Estimated by a model fitted to DFT

Compound; Space group; System; Functional; Result
diamond cubic Si; -; one Fe atom in an interstitial position directly beside Fe at an interstitial site; ML-estimated HSE06; binding energy evaluated at the valence band's top 0 eV
4H-SiC; -; one S atom in place of a host Si atom paired with one Li atom in an interstitial position at nearest-neighbour distance; estimated HSE06; stabilization energy of the pair in S_Si(0) + Li_i(+1) + e⁻ → S_Si–Li_i(0) 1.23 eV
sapphire (Al2O3); -; Sn on Al's site next to interstitial N; surrogate HSE06; defect-pair binding energy for Sn_Al(-1) + N_i(-1) → Sn_Al–N_i(-2) 0.1 eV
monoclinic HfO2; P21/c; In on Hf's site next to Nb on Hf's site; ML-predicted HSE06; energy released by the reaction In_Hf(-1) + Nb_Hf(-1) → In_Hf–Nb_Hf(-2) -0.16 eV
quartz-type GeO2; -; 1NN complex of substitutional Ti on the Ge site with Ag substituting for Ge; ML-predicted HSE06; pair binding energy for a Fermi level at the host's own trapped hole's level 0.44 eV
HfZrO4; Pc; nearest-neighbour configuration of the Be_Hf substitutional defect and a single N interstitial, an ordered alloy; ML-predicted HSE06; stabilization energy of the pair in Be_Hf(-1) + N_i(+2) → Be_Hf–N_i(+1) 3.12 eV
c-In2O3; -; Be_In-Be_i pair; surrogate HSE06; fixed-charge binding energy for Be_In(0) + Be_i(+2) → Be_In–Be_i(+2) 0.91 eV
wurtzite GaN; -; complex of Hf occupying one Ga site and As at a site normally held by N at nearest-neighbour separation; ML-HSE06; binding energy for all-neutral constituents -0.17 eV